Calculated results with some random noise added

approximate HSE06 gives an interstitial H atom with La substituting for Hf as its nearest neighbour in baddeleyite-type HfO2 a pair binding energy for a Fermi level at the conduction band's bottom of -0.03 eV.